# Predictions of a model fitted to DFT for materials that may not exist

[ML-r2SCAN with HSE06 band edges] CdCu2Se4Si (Pmn21, No. 31), point defect Cr(Si) (remark: further charges may be stable): transition level above valence band (+1/0) = 0.22 eV
[ML-DD-RSH-CAM] Al6As7In4NSb2 (P-1, No. 2), point defect Sb(Al) (remark: further charges may be stable): transition level above valence band (+1/0) = 0.82 eV
[ML-r2SCAN+rVV10 with HSE06 band edges] Cs2ScSe4Y (P-3m1, No. 164), point defect S(Y) (remark: further charges may be stable): transition level above valence band (+1/0) = 0.79 eV
[ML-r2SCAN with HSE06 band edges] FPSrZn (P4/nmm, No. 129), point defect V(F) (remark: further charges may be stable): transition level above valence band (+1/0) = 1.65 eV